{"formula": "cubic NiPb₄S₄", "sg": "P-43m", "case": "(100)-oriented surface", "xc": "ML-r²SCAN", "surface formation energy [J/m2]": 0.2}
{"formula": "non-crystalline 21.9La₂O₃–31.5ZrO₂–31.5HfO₂–15.1Sc₂O₃ (mol%)", "xc": "ML-r2SCAN+rVV10", "remark": "a learned potential made the glass", "mass density [g/cc]": 6.4}
{"formula": "tetragonal InLa₅S₈", "sg": "I-4", "case": "S vacancy hopping, ion charge: -2, path: the easiest", "xc": "ML-HSE06 on a learned potential's paths", "migration energy [eV]": 0.8}
{"formula": "amorphous Al₂O₃ with an Au₃Ru metal gate", "xc": "ML-r²SCAN", "remark": "a learned potential made the glass; this method failed a lab check", "effective work function [eV]": 5.0}
{"formula": "amorphous ZrO₂ with a Mo₃Ca metal gate", "xc": "ML-r²SCAN", "remark": "a learned potential made the glass", "unrelaxed work of separation [J/m2]": 2.9}
{"formula": "tetragonal Au₈Ga₄Zn₁₆Mg₈Y₃", "sg": "I4/mmm", "xc": "ML-r2SCAN, quasi-harmonic to first order", "direction-averaged linear expansion coefficient α_L(300 K) computed with the r2SCAN functional [ppm/°C]": 17}
{"formula": "rhombohedral Bi", "sg": "R-3m", "case": "Cu at infinite dilution", "xc": "ML-r2SCAN+rVV10", "enthalpy of solution from the pure element [eV]": 1.6}
{"formula": "TlAl2N2", "sg": "P3m1", "case": "(11-20) surface", "xc": "ML-RPBE", "Cl adsorption energy (RPBE) [eV]": -1.7}
{"formula": "OsO₂(110) (rutile type) with a Ga(010) overlayer", "xc": "ML-r2SCAN+rVV10", "remark": "this method failed a lab check", "interfacial work of separation [J/m2]": 2.3}
{"formula": "orthorhombic Zn₂Co₃Ni₆Si", "sg": "Immm", "case": "(001)-oriented surface", "xc": "ML-RPBE", "CH₃ adsorption energy using the revised PBE functional of Hammer, Hansen and Nørskov [eV]": 0.8}
{"formula": "tetragonal In₂Ra₃O₅F₂", "sg": "I4/mmm", "xc": "ML-r²SCAN", "electron effective mass [m_0]": 0.3}
{"formula": "amorphous SiO₂/HfO₂ gate stack with HoO_x dipole layer", "xc": "ML-r²SCAN", "remark": "a learned potential made the glass; this method failed a lab check; the HfO2 is largely crystalline", "V_t shift [V]": -0.34}